Note: every value here is a machine-learned estimate of the named method's result; none was calculated or measured. Some random noise has been added.

Surrogate HSE06 | a pair of adjacent defects in monolayer MoSe2 comprising one barium atom in place of a host Mo atom and an added hafnium atom on top of the layer | pair stabilization energy (energy saved by combining two neutral defects into a neutral complex) | about 1.7 eV
At the surrogate HSE06 level, the defect binding energy (pair and separate parts all uncharged, positive means bound) for the Si_Se substitutional defect paired with an extra tantalum atom on the monolayer at nearest-neighbour distance in monolayer MoSe2 is 0.72 eV.
For the binding energy (positive if they attract) (between neutral defects) of a vacancy of Cu next to interstitial Sc in Cu2O (Pn-3m), surrogate HSE06 yields 3.4 eV.
For Br on O's site next to interstitial Au in InGaZnO4 (P2/m, an ordered alloy), the binding energy (positive if they attract) (between neutral defects) at the surrogate HSE06 level of theory is 0.7 eV.
